Learned estimates of DFT results (not calculations):

We ran ML-DFT (r2SCAN) on (Al2O3)0.298(SiO2)0.525(B2O3)0.121(TiO2)0.057 glass (remark: a learned potential made the glass) and found that its zero-frequency dielectric constant is 5.5.
When Ni7Se93 glass is calculated with ML-DFT (r2SCAN) (remark: a learned potential made the glass), the zero-frequency dielectric constant is 9.
We ran ML-DFT (r2SCAN) on (HfO2)0.601(P2O5)0.252(Al2O3)0.147 glass (remark: a learned potential made the glass) and found that its zero-frequency dielectric constant is 9.
We ran ML-DFT (r2SCAN) on amorphous Sn$_{0.57}$In$_{0.22}$Ga$_{0.21}$O$_x$ (remark: a learned potential made the glass) and found that its zero-frequency dielectric constant is 14.
We ran ML-DFT (r2SCAN) on amorphous Zn58P42 oxide (remark: a learned potential made the glass) and found that its zero-frequency dielectric constant is 8.
When (ZrO2)0.895(La2O3)0.105 glass is calculated with ML-DFT (r2SCAN) (remark: a learned potential made the glass), the zero-frequency dielectric constant is 24.
We ran ML-DFT (r2SCAN) on (Ta2O5)0.818(ZnO)0.182 glass (remark: a learned potential made the glass) and found that its zero-frequency dielectric constant is 19.
When Si0.87Al0.13O0.133N1.201 glass is calculated with ML-DFT (r2SCAN) (remark: a learned potential made the glass), the zero-frequency dielectric constant is 9.
When Ge54As20Te26 glass is calculated with ML-DFT (r2SCAN) (remark: a learned potential made the glass), the zero-frequency dielectric constant is 26.
We ran ML-DFT (r2SCAN) on B51C22H27 glass (at.%, 1.436 g/cc) (remark: a learned potential made the glass) and found that its zero-frequency dielectric constant is 6.9.
We ran ML-DFT (r2SCAN) on Ge55Te34S11 glass (remark: a learned potential made the glass) and found that its zero-frequency dielectric constant is 29.
When Ge22As37Te41 glass is calculated with ML-DFT (r2SCAN) (remark: a learned potential made the glass), the zero-frequency dielectric constant is 20.
When amorphous Si77V23 oxide is calculated with ML-DFT (r2SCAN) (remark: a learned potential made the glass), the zero-frequency dielectric constant is 4.9.
When amorphous Hf75Al17Zr8 oxide is calculated with ML-DFT (r2SCAN) (remark: a learned potential made the glass), the zero-frequency dielectric constant is 18.
When amorphous Hf54Ba27Ta19 oxide is calculated with ML-DFT (r2SCAN) (remark: a learned potential made the glass), the zero-frequency dielectric constant is 16.
When amorphous Ti36Zr35Si29 oxide is calculated with ML-DFT (r2SCAN) (remark: a learned potential made the glass), the zero-frequency dielectric constant is 16.
When Ge19Te16Se65 glass is calculated with ML-DFT (r2SCAN) (remark: a learned potential made the glass), the zero-frequency dielectric constant is 11.
When (Ta2O5)0.361(BaO)0.503(GeO2)0.136 glass is calculated with ML-DFT (r2SCAN) (remark: a learned potential made the glass), the zero-frequency dielectric constant is 14.
We ran ML-DFT (r2SCAN) on Si0.89Al0.11O0.53N0.943 glass (remark: a learned potential made the glass) and found that its zero-frequency dielectric constant is 7.3.
When (Al2O3)0.471(SiO2)0.456(GeO2)0.074 glass is calculated with ML-DFT (r2SCAN) (remark: a learned potential made the glass), the zero-frequency dielectric constant is 6.9.
We ran ML-DFT (r2SCAN) on amorphous Bi63Ti22Si15 oxide (remark: a learned potential made the glass) and found that its zero-frequency dielectric constant is 24.
We ran ML-DFT (r2SCAN) on Ga20Si10Te64Se6 glass (remark: a learned potential made the glass) and found that its zero-frequency dielectric constant is 17.
When amorphous Se83Ga17 oxide is calculated with ML-DFT (r2SCAN) (remark: a learned potential made the glass), the zero-frequency dielectric constant is 9.
We ran ML-DFT (r2SCAN) on Hf0.78Ta0.22O1.284N0.55 glass (remark: a learned potential made the glass) and found that its zero-frequency dielectric constant is 23.
We ran ML-DFT (r2SCAN) on amorphous As54Zn30Mg16 oxide (remark: a learned potential made the glass) and found that its zero-frequency dielectric constant is 10.
When Hf34Ga7Se59 glass is calculated with ML-DFT (r2SCAN) (remark: a learned potential made the glass), the zero-frequency dielectric constant is 18.
We ran ML-DFT (r2SCAN) on (SiO2)0.636(BaO)0.208(P2O5)0.092(Y2O3)0.064 glass (remark: a learned potential made the glass) and found that its zero-frequency dielectric constant is 7.2.
When amorphous Mg79N21 at 2.463 g/cm³ is calculated with ML-DFT (r2SCAN) (remark: a learned potential made the glass), the zero-frequency dielectric constant is 14.
When amorphous Si57C39N4 at 2.397 g/cm³ is calculated with ML-DFT (r2SCAN) (remark: a learned potential made the glass), the zero-frequency dielectric constant is 14.
We ran ML-DFT (r2SCAN) on Si45As19P6Te30 glass (remark: a learned potential made the glass) and found that its zero-frequency dielectric constant is 13.
We ran ML-DFT (r2SCAN) on (SiO2)0.627(Y2O3)0.183(ZnO)0.189 glass (remark: a learned potential made the glass) and found that its zero-frequency dielectric constant is 9.
When amorphous Si78Sc22 oxynitride with 14% N is calculated with ML-DFT (r2SCAN) (remark: a learned potential made the glass), the zero-frequency dielectric constant is 6.7.